# Output of a DFT surrogate for known or invented materials (not simulated directly)

We ran ML-r²SCAN with HSE06's shift on amorphous 77.5SiO2–10.1P2O5–10.1BaO–2.2Na2O (mol%) (remark: a learned potential made the glass; this method failed a lab check) and found that its predicted optical band gap (Tauc) is 7.02 eV.
We ran ML-r²SCAN with HSE06's shift on amorphous Si32Se53Te15 (remark: a learned potential made the glass; this method failed a lab check) and found that its predicted optical band gap (Tauc) is 1.97 eV.
When amorphous Si51Bi14Te35 is calculated with ML-r²SCAN with HSE06's shift (remark: a learned potential made the glass; this method failed a lab check), the predicted optical band gap (Tauc) is 0.88 eV.
We ran ML-r²SCAN with HSE06's shift on amorphous Ni79Ti21 oxynitride with 29% N (remark: a learned potential made the glass; this method failed a lab check) and found that its predicted optical band gap (Tauc) is 3.16 eV.